Values estimated by a neural network for materials that may not exist (not calculations)

Crystal & Symmetry & Functional & Shear modulus [GPa] \\
\hline
BaPdSb & P4/mmm & ML-r²SCAN & 21.9 \\
PbZrS4 & Cmc21 & ML-r²SCAN & 14.3 \\
Pt3Hg2S & C2/m & ML-r²SCAN & 26.3 \\
Mn3CuN & P-3m1 & ML-r²SCAN & 81 \\